Predictions of a model fitted to DFT (not simulated directly).

[ML-HSE06] Fr2Hf(BO3)2 (space group R-3m): predicted band gap = 5.41 eV
[ML-r²SCAN+rVV10] Sc4CrSiSe5S4 (space group P21) (remark: without LO-TO splitting): highest zone-center phonon frequency = 479 cm-1